Approximate values: calculated results with some random noise added.

Within the approximate HSE approximation, the transition level above valence band (+2/-2) for a C substitutional on O next to a Ti substitutional on Hf in monoclinic hafnium oxide takes the value 3.49 eV.
Estimated transition level above valence band (-2/-3) for an oxygen–scandium divacancy in cubic scandium oxide (Ia-3) (approximate r²SCAN): about 4.25 eV.
System: Sc on Al's site next to a vacancy of N in wurtzite AlN (P63mc) (remark: at or just beyond a band edge in HSE06); functional: approximate r²SCAN; transition level above valence band (-2/-3): 5.05 eV.
Approximate r²SCAN transition level above valence band (0/-2) for S on O's site next to interstitial O in beta-Ga2O3 (C2/m): about 3.2 eV.
Using approximate PBE0, we find that the transition level above valence band (+5/+3) for a C substitutional on O next to a F substitutional on O in monoclinic gallium oxide (remark: C_O–F_O(+5) may not be converged; the host may rearrange around C_O–F_O(+3)) is 2.61 eV.
The value we adopt for the approximate PBE0 transition level above valence band (-1/-2) of a La substitutional on Hf next to a W substitutional on Hf in HfZrO$_{4}$ (HZO) (Pc, ordered alloy phase) is 5.3 eV.
Within the approximate PBE0 approximation, the transition level above valence band (+1/0) for a Sn substitutional on Hf next to a Sn substitutional on Hf in baddeleyite-type hafnium oxide takes the value 0.5 eV.
Q: What is the approximate PBE0 transition level above valence band (+2/0) for O on the N site next to O on the N site in Si$_{2}$N$_{2}$O (disilicon dinitride oxide) (Cmc2$_{1}$) (remark: the host may rearrange around O_N–O_N(0))? A: about 3.7 eV.
If you need the transition level above valence band (0/-2) for a Sc substitutional on Hf next to a Cu interstitial defect in m-hafnium oxide, approximate r²SCAN gives 4.5 eV.
For a Sn substitutional on In next to a F interstitial defect in InGaZnO$_{4}$ (IGZO) (P2/m, ordered alloy phase) (remark: Sn_In–F_i(+2) can rearrange into a lower defect; Sn_In–F_i(+1) is lower with its parts further apart; the host may rearrange around Sn_In–F_i(+1); Sn_In–F_i can rearrange into a lower defect), the approximate PBE0 transition level above valence band (+2/+1) is 0.40 eV.
Based on approximate PBE0, the transition level above valence band (+5/+3) for a N substitutional on O next to a vacant O site in HfZrO$_{4}$ (HZO) (Pc, ordered alloy phase) (remark: N_O–v_O(+5) may not be converged; a level of N_O–v_O may be missing) is estimated at 1.64 eV.
Entry for a F substitutional on O next to a vacant O site in m-hafnium oxide: approximate HSE transition level above valence band (+1/0) = about 4.89 eV.
